All results below come from a machine-learned surrogate that estimates what the named method would give; none is a calculation or measurement. Some random noise has been added.

The ML-estimated HSE06 number for the neutral-state binding energy of the Cl-on-Ge substitution immediately neighbouring substitutional Te on the Ge site in Ge (Fd-3m) is 2.2 eV.
ML-estimated HSE06 puts the pair dissociation energy (energy needed to split the neutral pair into isolated neutral defects) for the first-neighbour pair formed by one Sb atom in place of a host O atom and one S atom in place of a host O atom in cuprite Cu2O at -0.8 eV.
For the amorphous Al2O3/Si3Ge(001) heterointerface hosting one P atom in place of a host Si atom (remark: an idealized interface; a learned potential made the glass), we find the ML-estimated r2SCAN segregation energy to be about -1.0 eV.
As for Na at an interstitial site trapped by a monovacancy with three Al substituted in its first shell in Ge, the trap binding energy (last interstitial only, all species neutral, positive if trapped) with ML-estimated HSE06 comes out at 0.65 eV.
We consider Sb at a site normally held by S in the first coordination shell of substitutional Ni on the W site in bulk 2H-WS2, for which the ML-estimated HSE06 complex binding energy (sum of the two neutral formation energies minus that of the neutral pair) is 0.82 eV.
The value we adopt for the ML-estimated HSE06 association energy (energy released on pairing, with all species neutral) of the Bi-on-O substitution and a vacancy left by a missing O atom side by side in litharge-type SnO is 1.2 eV.
